Machine-learning estimates, not calculations

| Crystal | Method | Remark | Work of separation W_sep [J/m2] |
|---|---|---|---|
| film of monoclinic hafnium oxide (10-1) on trigonal SrZn2As2 (10-11) | ML-predicted r2SCAN+rVV10 | - | 0.99 |
| Fm-3m Pt(111) on P-3m1 MgAl2C2(0001) | ML-predicted r2SCAN+rVV10 | this method failed a lab check: work of separation | 3.13 |
| Pm-3m SrMg(111) on Fd-3m YIr2(111) | ML-predicted r2SCAN+rVV10 | - | 2.94 |
| film of L12 ThRh3 (111) on face-centered cubic gold (100) | ML-predicted r2SCAN+rVV10 | - | 3.05 |
| film of orthorhombic scandium digermanide (010) on orthorhombic Gd3NbO7 (010) | ML-predicted r2SCAN+rVV10 | this method failed a lab check: work of separation | 1.15 |
| film of fcc copper (111) on orthorhombic strontium zinc oxide (100) | ML-predicted r2SCAN+rVV10 | this method failed a lab check: work of separation | 0.94 |
| film of tetragonal zirconium silicon selenide (001) on half-Heusler ThNiSn (110) | ML-predicted r2SCAN+rVV10 | this method failed a lab check: work of separation | 1.06 |
| film of cubic TbHg (111) on cubic Pd13Te3 (111) | ML-predicted r2SCAN+rVV10 | - | 3.76 |